Properties predicted by machine learning for materials that may not exist (not calculations):

ML-r2SCAN+rVV10 with HSE06 band edges gives hexagonal YGa2(10-11) on top of rhombohedral ZnPdF6(0001) (remark: this method failed a lab check) an electron barrier of 0.43 eV.
ML-r2SCAN+rVV10 with HSE06 band edges predicts that 3C-Ag(111) on top of cubic ZnTe(110) (remark: this method failed a lab check) has an electron barrier of 1.15 eV.
ML-r2SCAN+rVV10 with HSE06 band edges gives P213 CoSi(110) on F-43m CdS(111)A (remark: this method failed a lab check) an electron barrier of 0.40 eV.
ML-r2SCAN+rVV10 with HSE06 band edges gives C2/m NbSb2(20-1) on Pna21 ZnSiN2(120), fit 2 (remark: this method failed a lab check) an electron barrier of 2.33 eV.
ML-r2SCAN+rVV10 with HSE06 band edges predicts that Fm-3m YH2(111) on I-42d ZnGeP2(110) (remark: this method failed a lab check) has an electron barrier of 0.98 eV.
ML-r2SCAN+rVV10 with HSE06 band edges predicts that cubic YMg(110) on top of cubic AgBr(100) (remark: this method failed a lab check) has an electron barrier of 0.12 eV.
ML-r2SCAN+rVV10 with HSE06 band edges predicts that hexagonal LaGa2(10-11) on top of monoclinic HgCdO2(11-1) (remark: this method failed a lab check) has an electron barrier of -0.14 eV.
ML-r2SCAN+rVV10 with HSE06 band edges gives face-centered cubic Al(100) on top of orthorhombic KO(110), coincidence cell 4 (remark: this method failed a lab check) an electron barrier of 1.91 eV.
ML-r2SCAN+rVV10 with HSE06 band edges gives fcc Cu(110) on top of rhombohedral ZnSnF6(01-12), coincidence cell 2 (remark: this method failed a lab check) an electron barrier of 0.12 eV.
ML-r2SCAN+rVV10 with HSE06 band edges gives Im-3m Cr(100) on Ia-3 La2O3(110) (remark: this method failed a lab check) an electron barrier of 0.93 eV.
ML-r2SCAN+rVV10 with HSE06 band edges predicts that rhombohedral Ni3C(01-12) on top of orthorhombic GeS(001) (remark: this method failed a lab check) has an electron barrier of 1.05 eV.
ML-r2SCAN+rVV10 with HSE06 band edges gives monoclinic Nb2Se(100) on top of orthorhombic BaSiN2(010) (remark: this method failed a lab check) an electron barrier of 3.61 eV.